Estimates, from a fitted model

Columns: ML-estimated band gap E_g [eV]; ML-estimated thermal conductivity [W/m·K]
BiCuO2 (R-3m): 1.75 2.17
Rb2AgBiCl3.9I2.1: 2.34 0.337
Ti0.99Tc0.01W2O8: 3.21 3.58
AgSnSe1.8Te0.2 (Fm-3m): 0.62 2.35
Mg2CN2Cl: 5.04 4.86
Ge0.9Tl0.1S2: 2.91 1.95
AgSe4Pr: 1.23 0.80
Ti2La2S2O5: 1.95 2.64
In2BiTlS6: 1.52 0.68
Nb2SrAs2O11: 3.28 2.04
Cs0.08Tl0.92NdPdO3: 1.37 1.89
PbTe0.55Se0.35O0.001S0.099: 0.31 1.00
NdBa9B6N13: 2.91 1.69
Al0.64In0.13Ga0.2116B0.0184N: 4.17 10.1
Rh6Pt2Cu3Na4Se16: 0.63 1.13
Hf0.36Ti0.64Se2: 0.21 2.82
RbI3: 1.69 0.457
ordered Mg0.25Cd0.5Zn0.25Te: 2.05 1.92
Y2Cs4O5: 3.82 1.08
NiLiS2: 0.37 4.56
Mg0.21Mn0.79SiN2: 3.74 8.9
LiS: 2.21 2.45
SnPbSe0.05S1.95 (Pnma): 1.17 0.51
Cs0.6Rb0.4I: 5.73 0.82
Zn2HgO3: 2.42 3.49
Sr3AsN: 1.21 1.92
F3H3NSc: 7.15 3.64
KGa0.92Al0.08Se2O6 (Pnma): 5.18 1.86
Rb2NbCu0.02Ag0.98Se4: 2.12 0.68
MnGd6O11: 2.86 2.19
KCsCO3: 5.55 0.90
GaLi3S3: 3.93 3.78